Estimates, from a fitted model

# ML-estimated melting temperature T_m [K]; ML-estimated elastic modulus E [GPa]
RhSr: 1200, 57
tetragonal BiTi [P4/nmm]: 1400, 95
monoclinic ScC12O5 [P21/c]: 980, 37.0
PF3: 180, 9.2
Bi2CsB2Br13: 500, 13.7
AgInAs2Se6: 790, 37.2